Machine-learning estimates.

ML-hybrid DFT (HSE06) predicts that Pd on Mg's site in Mg2TaN3 in Cmc21 (remark: further charges may be stable) has an ε(0/1-) − E_v of 2.4 eV.
ML-DD-RSH-CAM predicts that a S-on-Al antisite in rhombohedral aluminum sulfide in R-3c (remark: further charges may be stable) has an ε(0/1-) − E_v of 1.8 eV.
ML-hybrid DFT (HSE06) predicts that Pt on Sn's site in Cu2MgSnTe4 in I-42m (remark: further charges may be stable) has an ε(0/1-) − E_v of 0.6 eV.
ML-hybrid DFT (HSE06) predicts that C on O's site in Sn3O4 in P21/c (remark: further charges may be stable) has an ε(0/1-) − E_v of 1.1 eV.
ML-hybrid DFT (HSE06) predicts that substitutional Se on the Br site in hexagonal Sm3TaO4Br6 in P63/m (remark: further charges may be stable; 4f levels left out) has an ε(0/1-) − E_v of 1.8 eV.
ML-DD-RSH-CAM predicts that a Se vacancy defect in tetragonal CuZn2AlSe4 in I-42m (remark: further charges may be stable) has an ε(0/1-) − E_v of 2.5 eV.
ML-r²SCAN with HSE06 band edges predicts that a Zr-on-Cu antisite in monoclinic Na2Cu2Zr3S8 in C2/m (remark: further charges may be stable) has an ε(0/1-) − E_v of 1.6 eV.
ML-hybrid DFT (HSE06) predicts that C on O's site in K2PbTeO6 in R3 (remark: further charges may be stable) has an ε(0/1-) − E_v of 3.0 eV.
ML-hybrid DFT (HSE06) gives substitutional F on the O site in rhombohedral magnesium carbonate in R-3c (remark: further charges may be stable) an ε(0/1-) − E_v of 5.1 eV.
ML-r²SCAN with HSE06 band edges predicts that substitutional Al on the Si site in monoclinic magnesium metasilicate in C2/c (remark: further charges may be stable) has an ε(0/1-) − E_v of 1.7 eV.
ML-r²SCAN+rVV10 with HSE06 band edges predicts that a S vacancy defect in trigonal tin disulfide in P-3m1 (remark: further charges may be stable) has an ε(0/1-) − E_v of 2.1 eV.
ML-r²SCAN with HSE06 band edges gives substitutional Ge on the P site in tetragonal InAlP2 in I-42d (remark: further charges may be stable) an ε(0/1-) − E_v of 0.7 eV.
ML-r²SCAN with HSE06 band edges predicts that a Na-on-Mg antisite in trigonal MgNa2S2 in P-3m1 (remark: further charges may be stable) has an ε(0/1-) − E_v of 0.8 eV.
ML-hybrid DFT (HSE06) gives substitutional N on the O site in rhombohedral Ga3AlO6 in R-3 (remark: further charges may be stable) an ε(0/1-) − E_v of 2.2 eV.
ML-DD-RSH-CAM gives a F vacancy defect in monoclinic ZnAlGeO4F in C2/c (remark: further charges may be stable) an ε(0/1-) − E_v of 6.3 eV.
ML-r²SCAN with HSE06 band edges gives Ge on Sb's site in NbNiSb in F-43m (remark: further charges may be stable) an ε(0/1-) − E_v of 0.0 eV.
ML-r²SCAN+rVV10 with HSE06 band edges predicts that a Ca vacancy defect in tetragonal Ca4As2O in I4/mmm (remark: further charges may be stable) has an ε(0/1-) − E_v of 0.0 eV.
ML-r²SCAN+rVV10 with HSE06 band edges predicts that substitutional Co on the Ga site in tetragonal BaGaAlTe4 in P4/nbm (remark: further charges may be stable) has an ε(0/1-) − E_v of 0.7 eV.
ML-hybrid DFT (HSE06) gives substitutional C on the S site in tetragonal Ga2SiS in I-42d (remark: further charges may be stable) an ε(0/1-) − E_v of 0.2 eV.
ML-hybrid DFT (HSE06) predicts that substitutional Rh on the Ge site in cubic Ge(SeO3)2 in Pa-3 (remark: further charges may be stable) has an ε(0/1-) − E_v of 2.1 eV.
ML-r²SCAN+rVV10 with HSE06 band edges predicts that a Sn-on-S antisite in tetragonal Na2BeSnS4 in I-4 (remark: further charges may be stable) has an ε(0/1-) − E_v of 2.6 eV.
ML-r²SCAN+rVV10 with HSE06 band edges predicts that substitutional Si on the Al site in tetragonal LiZn2AlTe4 in I-42m (remark: further charges may be stable) has an ε(0/1-) − E_v of 1.9 eV.
ML-hybrid DFT (HSE06) gives substitutional Cr on the Bi site in monoclinic SrBiBS4 in C2/m (remark: further charges may be stable) an ε(0/1-) − E_v of 1.4 eV.
ML-DD-RSH-CAM predicts that a Sb vacancy defect in monoclinic Sr3GdSb3 in Cc (remark: further charges may be stable) has an ε(0/1-) − E_v of 1.2 eV.